Estimates, from a fitted model

For each compound: ML-estimated volume per atom [Å³]; ML-estimated rigidity modulus [GPa]; ML-estimated formation enthalpy [eV/atom]; ML-estimated polycrystalline bulk modulus [GPa]; ML-estimated thermal conductivity k [W/mK]
orthorhombic Ag2GeO3 (silver metagermanate) [Cmc21, #36] = 14.27 18 -1.01 76 1.0
SiO4H8Br4 = 15.38 6.9 -1.14 12.8 1.1
cubic BaTmPd4 [F-43m, #216] = 19.52 38 -0.79 104 21
LiBiH4O4 = 10.34 18 -1.24 30.5 1.2
YbHf8Co2 = 20.8 38 -0.20 98 3.0
KHfNaTe3 = 33.4 11 -1.10 19.6 0.66
Mg2Cl2S2O7 = 14.23 30 -2.04 41.1 3.0
BaGa2H16C4N4O4 = 9.48 13 -0.69 22.1 1.6
Sr3Ge5 = 25.8 29 -0.56 48.9 6.5
CoMn4AgB2 = 11.21 80 -0.17 147 8
K2NaGeF6 = 14.77 21 -2.91 39.9 1.8
Al10Sn6Te21 = 31.4 15 -0.49 23.6 0.8
GeIn6Ce10 = 30.3 24 -0.57 48.0 1.0
Ho2V3Si4 = 16.27 80 -0.73 128 5.1
NaBa3Be3B3O9F4 = 12.35 36 -3.23 72 2.0
Fe2S3 = 15.86 38 -0.54 62 5.1
LuFePO = 14.22 66 -2.06 127 4.9
Tb3TaB7 = 12.07 150 -0.72 182 22
SrMg3Pt = 24.1 22 -0.47 48.2 30
Li0.92K0.08CoPO4 = 10.58 46 -2.31 80 3.1
ScSeClO3 = 16.84 23 -2.17 42.1 2.7
Ag7BaI3 = 26.2 14 -0.48 37.0 1.8
Sc3H3Cl = 13.51 42 -0.99 70 11
TmC3O5N9H2 = 13.30 10 -0.42 21.5 2.7
YbRu0.04Ir0.96C2 = 13.08 63 -0.39 171 7.1
Ca2TaWO6 = 12.14 80 -2.95 172 3.0
Pr5In11Pd6 = 22.3 30 -0.74 83 15
RbSc(SO4)2 = 14.89 23 -2.29 28.0 2.7
HgGe3Te4 = 27.7 16 -0.16 37.8 2.7
GaGeS = 22.0 24 -0.68 36.9 11
Co2N2S3H8O12 = 9.70 20 -1.11 37.7 1.9
SrH2Si2O6 = 11.46 37 -2.69 60 1.8